Machine-learning estimates, not calculations

| compound | functional | remark | interface separation energy [J/m²] |
|---|---|---|---|
| fcc Co(100) on top of LuNbO4(110) | ML-predicted r²SCAN+rVV10 | this method failed a lab check: work of separation | 1.03 |
| Na(110) on top of Fe(100) | ML-predicted r²SCAN+rVV10 | - | 1.08 |
| CoGa3(100) on top of α-W(100) | ML-predicted r²SCAN+rVV10 | - | 4.46 |
| BaMoO3(100) on top of La4Ti3O12(0001) | ML-predicted r²SCAN+rVV10 | this method failed a lab check: work of separation | 1.61 |
| BaMoO3(100) on top of SiGe(110) | ML-predicted r²SCAN+rVV10 | this method failed a lab check: work of separation | 1.79 |
| Hf3Si2(100) on top of CuGaTe2(110) | ML-predicted r²SCAN+rVV10 | this method failed a lab check: work of separation | 2 |
| Fm-3m PaAs(100) on F-43m ZnTe(100) | ML-predicted r²SCAN+rVV10 | this method failed a lab check: work of separation | 0.77 |
| Pbcn W2C(010) on Im-3m Na(110) | ML-predicted r²SCAN+rVV10 | - | 1.86 |
| Pt3Si(10-1) on top of ZrW2(110) | ML-predicted r²SCAN+rVV10 | - | 5.71 |
| Cc Ga2Se3(010) on R-3 Ba2BiSbO6(10-14) | ML-predicted r²SCAN+rVV10 | - | 0.63 |
| Cmc21 WP2(021) on Pbca ZnSb(100) | ML-predicted r²SCAN+rVV10 | this method failed a lab check: work of separation | 0.92 |
| Fd-3m LuIr2(110) on F-43m ZnTe(110) | ML-predicted r²SCAN+rVV10 | this method failed a lab check: work of separation | 2.01 |